Machine-learning estimates, not calculations

| formula | method | remark | work of separation [J/m²] |
|---|---|---|---|
| Pna21 MgGeN2(010) on Pcca BiGaO3(001) | surrogate r2SCAN+rVV10 | - | 1.81 |
| cubic Si(110)/tetragonal BaO₂(001) junction | surrogate r2SCAN+rVV10 | - | 3.44 |
| Al(111) in contact with NaTaO₃(010) (orthorhombic perovskite type) | surrogate r2SCAN+rVV10 | this method failed a lab check: a work of adhesion's change between two substrates | 0.73 |
| cubic PbS(110)/tetragonal CuInSe₂(103) junction | surrogate r2SCAN+rVV10 | - | 0.54 |
| P-4m2 InGaAs2(100) [zincblende (110)] on P63mc InN(11-20) | surrogate r2SCAN+rVV10 | - | 1.1 |
| Pm-3m TiRu(100) on F-43m CdS(100) | surrogate r2SCAN+rVV10 | this method failed a lab check: work of separation | 2.73 |
| Sr(001) in contact with Mo₂N(100) (anti-anatase type) | surrogate r2SCAN+rVV10 | this method has passed no lab check, and failed one on pairs that react | 1.5 |
| hexagonal Ti(10-10)/cubic FeRh(110) junction | surrogate r2SCAN+rVV10 | - | 4.27 |
| C49 ZrSi₂(001)/cubic TiIr₃(110) junction | surrogate r2SCAN+rVV10 | - | 4.56 |
| tetragonal Nb₄N₅(001)/tetragonal MgF₂(100) junction | surrogate r2SCAN+rVV10 | this method failed a lab check: work of separation | 1.04 |
| cubic Mo₃Si(100)/half-Heusler LiZnN(100) junction | surrogate r2SCAN+rVV10 | this method failed a lab check: work of separation | 3.38 |
| R-3m HgIn(11-20) on P63/mmc LaSeF(10-12) | surrogate r2SCAN+rVV10 | this method failed a lab check: work of separation | 0.76 |
| tetragonal Mo₅Si₃(101)/tetragonal MgF₂(101) junction | surrogate r2SCAN+rVV10 | this method failed a lab check: work of separation | 0.99 |
| cubic CuI(100)/monoclinic Li₃TaO₄(001) junction | surrogate r2SCAN+rVV10 | - | 0.52 |
| Pnma Bi2S3(100) on Pm-3m RbCaF3(110) | surrogate r2SCAN+rVV10 | - | 0.37 |
| bcc K(100)/orthorhombic Y₃TaO₇(010) junction | surrogate r2SCAN+rVV10 | this method failed a lab check: work of separation | 0.86 |
| Pm-3m LuPd(100) on Fm-3m LaS(100) | surrogate r2SCAN+rVV10 | - | 1.53 |
| TaN(10-11) (P-6m2)/tetragonal Ta₂Ni(110) junction | surrogate r2SCAN+rVV10 | - | 4.71 |
| hexagonal Ru(0001)/trigonal CaI₂(0001) junction | surrogate r2SCAN+rVV10 | this method failed a lab check: work of separation | 0.35 |
| Pm-3m SmRh(110) on P6/mmm SrPd5(0001) | surrogate r2SCAN+rVV10 | - | 3.58 |
| Rh(111) in contact with TaN-terminated TaN(11−21) (ε-TaN structure) | surrogate r2SCAN+rVV10 | this method has passed no lab check, and failed one on pairs that react | 4.08 |
| orthorhombic Zr₃AlN(010)/cementite-type Cr₃C(010) junction | surrogate r2SCAN+rVV10 | - | 4.99 |
| tetragonal Ti₂N(210)/monoclinic Pt₆Si₅(001) junction | surrogate r2SCAN+rVV10 | - | 4.03 |
| bcc W(100)/tetragonal HfO₂(101) junction | surrogate r2SCAN+rVV10 | this method failed a lab check: work of separation | 2.67 |
| Im-3m W(110) on R-3c Fe2O3(10-11) | surrogate r2SCAN+rVV10 | this method failed a lab check: work of separation | 2.83 |
| 4H-CdBr₂(0001) [4H polytype]/rhombohedral CdCl₂(0001) junction | surrogate r2SCAN+rVV10 | - | 0.23 |
| oP₁₀-CrB₄(101)/α-Pa(110) junction | surrogate r2SCAN+rVV10 | - | 4.18 |
| tetragonal Nb₅Si₃(101)/fcc Au(111) junction | surrogate r2SCAN+rVV10 | - | 3.09 |
| hexagonal Co(10-10)/cubic SiGe(110) junction | surrogate r2SCAN+rVV10 | this method failed a lab check: work of separation | 3.02 |
| fcc Cu(100)/cubic SrMg(110) junction | surrogate r2SCAN+rVV10 | - | 2.07 |
| orthorhombic CoB(110)/D022 NbGa₃(001) junction | surrogate r2SCAN+rVV10 | - | 3.59 |
| cubic Co₂MnSi(211)/cubic KMgF₃(100) junction | surrogate r2SCAN+rVV10 | this method failed a lab check: work of separation | 0.59 |